## Zr-In-Co-Pd compound Zr₂₄In₆Co₄Pd₃ [R-3, no. 148]
ML-r2SCAN results
ε2^inter(5 eV): 8.7

## platinum silver arsenide (Pt₅AgAs₂) [Immm, no. 71]
ML-r2SCAN results
ε2^inter(5 eV): 7.87

## Y-Mn-Ga-Sn compound Y₁₉MnGa₂Sn₄ [P6/m, no. 175]
ML-r2SCAN results
ε2^inter(5 eV): 6.70

## Mg3Ru2Ga3 [R-3m]
ML-r2SCAN results
ε2^inter(5 eV): 9.1

## barium strontium arsenide (BaSrAs₂) [I4/mmm, no. 139]
ML-r2SCAN+rVV10 results
ε2^inter(5 eV): 7.36

## Nb₈MgSi₂Sb₄ [I-42m, no. 121]
ML-r2SCAN results
ε2^inter(5 eV): 11.7

## Y-Co-Hf-Al compound Y₂CoHfAl₄ [Amm2, no. 38]
ML-r2SCAN results
ε2^inter(5 eV): 8.9

## Zr-Nb-V-Pt compound Zr₂Nb₄V₃Pt [P4/m, no. 83]
ML-r2SCAN results
ε2^inter(5 eV): 12.5

## SrCu2Zn4 [I4/mmm]
ML-r2SCAN results
ε2^inter(5 eV): 5.04

## Pt-Hf-Al compound Pt₂HfAl [Fm-3m, no. 225]
ML-r2SCAN results
ε2^inter(5 eV): 12.7

## lithium rhodium boride (Li₄Rh₂B) [I4/mmm, no. 139]
ML-r2SCAN results
ε2^inter(5 eV): 3.40

## Hf-Ni-Pd-Al compound Hf₃NiPd₂Al₃ [P-62m, no. 189]
ML-r2SCAN results
ε2^inter(5 eV): 9.8

## SrY2Ru [Cmcm]
ML-r2SCAN results
ε2^inter(5 eV): 3.75

## HfMg₆Zn₅IrRu₂ [P-1, no. 2]
ML-r2SCAN results
ε2^inter(5 eV): 7.23

## Co3Cu3Au2 [Pmmm]
ML-r2SCAN results
ε2^inter(5 eV): 5.81

## Sr-Cu-Pd compound Sr₂Cu₂Pd [C2/c, no. 15]
ML-r2SCAN results
ε2^inter(5 eV): 3.47

## ZrIr7 [Fm-3m]
ML-r2SCAN results
ε2^inter(5 eV): 10.5

## Y-Pt-Tm-Sn compound Y₂Pt₄TmSn₃ [P-4m2, no. 115]
ML-r2SCAN results
ε2^inter(5 eV): 8.48

## Y-Sc-Hf-Al compound YSc₂Hf₆Al₃ [Ama2, no. 40]
ML-r2SCAN results
ε2^inter(5 eV): 7.02

## MgCu4Si2 [R-3m]
ML-r2SCAN results
ε2^inter(5 eV): 6.84

## AlCo4Se8 [Cmmm]
ML-r2SCAN results
ε2^inter(5 eV): 6.02

## TiCu15Ni3Pd16 [P4/mmm]
ML-r2SCAN results
ε2^inter(5 eV): 5.64

## TiHfRh [C2/m]
ML-r2SCAN results
ε2^inter(5 eV): 11.6

## Rh-Cu-Ga compound Rh₄CuGa₃ [P4/mmm, no. 123]
ML-r2SCAN results
ε2^inter(5 eV): 5.36

## Ca-V-Co compound CaVCo₂ [P4/mmm, no. 123]
ML-r2SCAN results
ε2^inter(5 eV): 6.16

## AuP2 [C2/c]
ML-r2SCAN results
ε2^inter(5 eV): 11.0

## Sc-Cu-Pt compound Sc₄CuPt [F-43m, no. 216]
ML-r2SCAN results
ε2^inter(5 eV): 7.68

## SnIrSi [Pnma]
ML-r2SCAN results
ε2^inter(5 eV): 11.5

## strontium titanium cadmium phosphide (SrTiCdP₂) [I-4m2, no. 119]
ML-r2SCAN results
ε2^inter(5 eV): 8.9

## Al₁₂Zn₂Ga₆Ir₃Ru [P4/nmm, no. 129]
ML-r2SCAN results
ε2^inter(5 eV): 9.9

## zirconium titanium iridium carbide (Zr₉Ti₄Ir₂C₂) [Fd-3m, no. 227]
ML-r2SCAN results
ε2^inter(5 eV): 10.2

## La-Pd-Ni compound La₈Pd₂Ni [C2/m, no. 12]
ML-r2SCAN results
ε2^inter(5 eV): 5.21